Values estimated by a neural network for real and hypothetical materials.

amorphous C69Co21N10 at 2.196 g/cm³ by ML-r2SCAN+rVV10 (remark: a learned potential made the glass) → Young's modulus (Y) 205 GPa
Ga-Sn compound Ga₂Sn (space group Fd3̄m), (1 0 0) slab by ML-r2SCAN → E_vac − E_F 4.19 eV
Zr2TiMn2ZnGa2 (space group P4/nmm) by ML-r2SCAN → Drude plasma energy ħΩ_p 2.95 eV
Ge2 Li1 O6 Sc1 (space group C2/c) by ML-r2SCAN → hole effective mass m_p* 3.8 mₑ